Estimates, from a fitted model

# ML-estimated thermionic work function [electronvolts]; ML-estimated enthalpy of formation from the elements [eV/atom]; ML-estimated heat conductivity [W/(cm K)]; ML-estimated incompressibility [GPa]
Li0.35Co0.99Mn0.01S2, 4.96, -0.63, 0.049, 76
EuP2S6, 4.75, -0.87, 0.016, 26
Ni0.7Pd0.3, 4.95, -0.03, 1.1, 180
SrZr4, 3.13, 0.02, 0.10, 56
Ba14Ge19, 2.52, -0.64, 0.014, 37
F, 6.54, -0.22, 0.023, 4.0
BiSeCl, 5.16, -0.67, 0.010, 30
Al3Ru, 4.30, -0.53, 0.10, 130
Rb2SI6, 4.93, -0.68, 0.0057, 13
CdNd2Si2 (space group P4/mbm), 3.60, -0.71, 0.11, 76
LiO0.2P0.8 (space group C2/c), 3.90, -0.95, 0.030, 42
Mn0.9Zn0.1, 4.27, -0.05, 0.09, 110
CH6NGeCl3, 4.98, -0.51, 0.010, 10
OH6NSnBr3, 4.78, -0.69, 0.0065, 14
Pb2RhOF6, 5.38, -1.95, 0.0075, 53
Al2O, 3.89, -1.67, 0.32, 110
Y9LuIn6S24, 4.79, -1.75, 0.016, 73
NdSb3PS4, 4.82, -0.81, 0.010, 36
Ca2P (space group R-3m), 2.87, -1.08, 0.038, 45
Zr0.9Hf0.1C0.91, 3.86, -1.07, 0.28, 220
KCSP, 4.00, -0.35, 0.020, 15
FeO12, 6.27, -0.10, 0.023, 11
PdNiO2, 5.28, -0.98, 0.46, 180
YS3, 5.09, -1.63, 0.041, 54
Al1.9Cr0.1Se3, 4.99, -1.10, 0.018, 40
Zn0.54Sn1.46N2, 4.57, -0.03, 0.14, 130
CaNiS2 (space group R-3m), 4.47, -1.37, 0.034, 61
HoPt2As2, 4.39, -0.90, 0.13, 140
VSe0.8Te1.2, 4.80, -0.54, 0.038, 39
Pb0.94Sn0.06S (space group Fm-3m), 4.64, -0.50, 0.016, 53
GeO, 5.52, -1.41, 0.064, 40
LaMg2Y4Ni, 3.20, -0.22, 0.014, 45